Neural-network predictions (not simulated directly)

ML-r²SCAN+rVV10 gives single-layer MoTe₂ on a Bi(0001) electrode a unrelaxed work of separation of 0.30 J/m².

ML-r²SCAN+rVV10 gives single-layer SnO on a Pd(100) electrode a unrelaxed work of separation of 2.52 J/m².

ML-r²SCAN+rVV10 gives single-layer SnO on an IrO₂(110) electrode a unrelaxed work of separation of 2.11 J/m².

ML-r²SCAN+rVV10 gives monolayer PdS2 on Bi(01-12) a unrelaxed work of separation of 0.37 J/m².

ML-r²SCAN+rVV10 gives single-layer PdS₂ on a NiSi₂(111) electrode a unrelaxed work of separation of 1.06 J/m².

ML-r²SCAN+rVV10 gives single-layer InSe on a Ru(101̄0) electrode a unrelaxed work of separation of 3.72 J/m².

ML-r²SCAN+rVV10 predicts that monolayer PdS2 on Sn(101) has a unrelaxed work of separation of 0.43 J/m².

ML-r²SCAN+rVV10 gives single-layer Sb₂Te₃ on a NiAl(110) electrode a unrelaxed work of separation of 1.02 J/m².

ML-r²SCAN+rVV10 gives single-layer GaSe on a CoSi₂(110) electrode a unrelaxed work of separation of 0.42 J/m².

ML-r²SCAN+rVV10 predicts that single-layer BiOCl on an Au(100) electrode has a unrelaxed work of separation of 0.40 J/m².

ML-r²SCAN+rVV10 predicts that single-layer MoTe₂ on a Re(0001) electrode has a unrelaxed work of separation of 1.42 J/m².

ML-r²SCAN+rVV10 gives single-layer WSe₂ on a V(110) electrode a unrelaxed work of separation of 1.48 J/m².

ML-r²SCAN+rVV10 gives monolayer GeSe on In(101) a unrelaxed work of separation of 0.54 J/m².

ML-r²SCAN+rVV10 predicts that single-layer WSSe (S side down) on a TiTe₂ electrode has a unrelaxed work of separation of 0.27 J/m².

ML-r²SCAN+rVV10 gives monolayer BiOBr on Pt(110) a unrelaxed work of separation of 0.72 J/m².

ML-r²SCAN+rVV10 predicts that monolayer TiS3 on Au(100) has a unrelaxed work of separation of 0.71 J/m².

ML-r²SCAN+rVV10 predicts that single-layer MoSi₂N₄ on a Cu(100) electrode has a unrelaxed work of separation of 0.50 J/m².

ML-r²SCAN+rVV10 gives monolayer arsenene on Nb(100) a unrelaxed work of separation of 5.49 J/m².

ML-r²SCAN+rVV10 gives single-layer BiOBr on a RhTe₂ electrode a unrelaxed work of separation of 0.23 J/m².

ML-r²SCAN+rVV10 predicts that single-layer ZrNCl on an AuAl₂(111) electrode has a unrelaxed work of separation of 0.36 J/m².

ML-r²SCAN+rVV10 gives monolayer HfSe2 on Sc(0001) a unrelaxed work of separation of 2.12 J/m².

ML-r²SCAN+rVV10 gives single-layer Bi₂Te₃ on a Cd(101̄0) electrode a unrelaxed work of separation of 0.44 J/m².

ML-r²SCAN+rVV10 predicts that single-layer SnO on a NiTe₂ electrode has a unrelaxed work of separation of 0.26 J/m².

ML-r²SCAN+rVV10 gives single-layer MoS₂ on a Rh(111) electrode a unrelaxed work of separation of 1.67 J/m².